Estimates, from a fitted model

# ML-estimated formation enthalpy [eV/atom]; ML-estimated heat conductivity [W/(m K)]; ML-estimated rigidity [GPa]; ML-estimated Debye temperature [K]; ML-estimated bulk modulus [gigapascals]
Sb0.28Bi0.72SeI is -0.34, 0.60, 11.1, 130, 23.0
Pd8Mo is -0.08, 26, 65, 305, 202
Al23C6 is -0.09, 22, 68, 630, 112
TmO2 (#225) is -3.4, 5.3, 80, 403, 186
BiH3 is 0.28, 4.1, 7.4, 147, 13.4
Mo2Co is 0.01, 19, 100, 436, 269
PtCrFe2 is -0.11, 22, 103, 399, 186
Ni2MnSi is -0.44, 27, 49.0, 351, 168
ZnFePd is -0.28, 38, 48.2, 310, 137
KCs3Cl4O12 is -0.9, 0.9, 7.8, 197, 16.7
ScSn3 is -0.45, 27, 18.0, 210, 61
PtCs2F5 is -2.3, 0.9, 10.0, 162, 20.9
ScBr3 is -2.0, 1.7, 10.0, 165, 15.5
CrS3 is -0.63, 5.2, 37.3, 374, 48.6
CaBr2H4O2 is -1.5, 1.5, 11.2, 242, 22.7
Cs6Mn2O5 (C2/m) is -1.6, 0.9, 11.4, 166, 29.8